ML estimates for known or invented materials (not simulated directly).

crystal & space group & theory & remark & result \\
\hline
Zn2GaSn & Amm2 & ML-DFT (r2SCAN) & - & plasma frequency 8.73 eV \\
La4MgRu & F-43m & ML-DFT (r2SCAN) & - & estimated band gap 0.00 eV \\
Y4Zn3B12Pt4Au & I4mm & ML-DFT (r2SCAN) & - & bulk modulus 173 GPa \\
non-crystalline Mg-doped Al2O3 (8 cation % Mg) & - & ML-r2SCAN+rVV10 & a learned potential made the glass & Young's modulus 157 GPa \\
GeTi3O7 & P2_1 & ML-r2SCAN+rVV10 & - & estimated band gap 1.61 eV \\
non-crystalline Te20.5Al15La4O42.3N18.1 & - & ML-DFT (r2SCAN) & a learned potential made the glass & estimated gap with tail states 2.07 eV \\
TeIr6C2S8O3 & P1 & ML-r2SCAN+rVV10 & - & electron effective mass 0.93 electron masses \\
ZnV8Ba & P2/m & ML-DFT (r2SCAN) & - & bulk modulus 66 GPa \\